Machine-learning estimates, not calculations

Formula  Space group  System  Method  Remark  Result
rutile GeO2  P4_2/mnm  C–La complex (C_O–La_Ge)  estimated DFT-HSE06  -  pair binding energy (> 0 is attractive) for E_F at the CBM -1.14 eV
HfSiO4  I41/amd  Sr on Hf's site next to a vacancy of Hf  ML-estimated DFT-HSE06  -  pair binding energy (> 0 is attractive) for Sr_Hf^{0} + v_Hf^{0} ⇌ (Sr_Hf-v_Hf)^{0} 1.96 eV
α-quartz SiO2  P3221  As on O's site next to C on O's site  ML-DFT-HSE06  -  pair binding energy (> 0 is attractive) for As_O^{+1} + C_O^{+1} ⇌ (As_O-C_O)^{+2} 3.62 eV
ZnSe  F-43m  P migration by the interstitial mechanism, zinc-blende, charge 0  ML-DFT-r2SCAN  -  migration barrier 0.71 eV
α-Al2O3  -  Al–Ge complex (Al_O–Ge_Al)  ML-predicted DFT-HSE06  shallow levels aren't counted  trap level E_t − E_v (+6/+4) 1.58 eV
wurtzite GaN  P63mc  Ti on Ga's site next to interstitial F  ML-predicted DFT-HSE06  -  pair binding energy (> 0 is attractive) for Ti_Ga^{+1} + F_i^{+1} ⇌ (Ti_Ga-F_i)^{+2} -0.01 eV
cubic GaP  -  Ta–O complex (Ta_Ga–O_i)  estimated DFT-HSE06  -  pair binding energy (> 0 is attractive) for E_F at midgap 0.36 eV
ferroelectric orthorhombic HfO2  -  W–Zr complex (W_Hf–Zr_Hf)  ML-predicted DFT-HSE06  shallow levels aren't counted  trap level E_t − E_v (−3/−4) 5.4 eV
cubic Sc2O3  Ia-3  Li–Na complex (Li_i–Na_i)  estimated DFT-HSE06  shallow levels aren't counted  trap level E_t − E_v (+2/0) 5.07 eV
cubic CeO2  -  Cl–Sc complex (Cl_O–Sc_Ce)  surrogate DFT-HSE06  shallow levels aren't counted  trap level E_t − E_v (+2/0) 0.87 eV
2H-MoS2  P63/mmc  Ga on Mo's site next to Lu on Mo's site  ML-DFT-HSE06  -  pair binding energy (> 0 is attractive) for Ga_Mo^{0} + Lu_Mo^{-1} ⇌ (Ga_Mo-Lu_Mo)^{-1} 0.39 eV
Ge-I  -  S–Mn complex (S_Ge–Mn_i)  ML-DFT-HSE06  -  pair binding energy (> 0 is attractive) for S_Ge^{0} + Mn_i^{0} ⇌ (S_Ge-Mn_i)^{0} 1.31 eV
InGaZnO4  No. 10  pair made of Mn incorporated on the Zn sublattice and B incorporated on the Zn sublattice, atomically ordered alloy  ML-estimated DFT-HSE06  -  pair binding energy (> 0 is attractive) for B_Zn^{+1} + Mn_Zn^{0} ⇌ (B_Zn-Mn_Zn)^{+1} 0.14 eV
w-AlN  -  C–Hf complex (C_Al–Hf_Al)  ML-DFT-HSE06  shallow levels aren't counted  trap level E_t − E_v (0/−2) 4.55 eV
Cu2O  Pn-3m  Li on Cu's site next to S on O's site  ML-estimated DFT-HSE06  shallow levels aren't counted  trap level E_t − E_v (+1/0) 0.3 eV
zinc-blende GaAs  F-43m  Ga–La complex (Ga_As–La_Ga)  ML-DFT-HSE06  -  pair binding energy (> 0 is attractive) for E_F at midgap 0.21 eV
monoclinic ZrO2  -  Ga–C complex (Ga_Zr–C_i)  surrogate DFT-HSE06  shallow levels aren't counted  trap level E_t − E_v (+3/+1) 3 eV
fcc Ni  Fm-3m  diffusion of Ni-site Br via Ni vacancies  ML-estimated DFT-r2SCAN  -  migration barrier 1.21 eV
2H-WS2  -  P–Si complex (P_S–Si_W)  ML-estimated DFT-HSE06  -  pair binding energy (> 0 is attractive) for E_F at the CBM -1.11 eV
rock-salt MgO  -  Ca–Hf complex (Ca_Mg–Hf_Mg)  estimated DFT-HSE06  -  pair binding energy (> 0 is attractive) for Ca_Mg^{0} + Hf_Mg^{0} ⇌ (Ca_Mg-Hf_Mg)^{0} 0.24 eV
4H-SiC  P63mc  O on C's site next to Sn on Si's site  estimated DFT-HSE06  -  pair binding energy (> 0 is attractive) for O_C^{+1} + Sn_Si^{0} ⇌ (O_C-Sn_Si)^{+1} 0.76 eV
diamond cubic Si  -  I–N complex (I_Si–N_i)  estimated DFT-HSE06  -  pair binding energy (> 0 is attractive) for I_Si^{+2} + N_i^{0} ⇌ (I_Si-N_i)^{+2} 1.77 eV
cubic diamond (C)  -  C–Cl complex (C_i–Cl_i)  ML-predicted DFT-HSE06  -  pair binding energy (> 0 is attractive) for C_i^{-1} + Cl_i^{0} ⇌ (C_i-Cl_i)^{-1} 4.84 eV
In2O3  Ia-3  C migration by the interstitial mechanism, bixbyite, charge +4  ML-DFT-r2SCAN  -  migration barrier 1.66 eV